Neural-network predictions for materials that may not exist (not first-principles results).

## bilayer Bi2S2Se
ML-r2SCAN+rVV10 results
remark: this method failed a lab check
work of separation W_sep: 0.280 J m⁻²

## bilayer BiPd2
ML-r2SCAN+rVV10 results
remark: this method failed a lab check
work of separation W_sep: 0.563 J m⁻²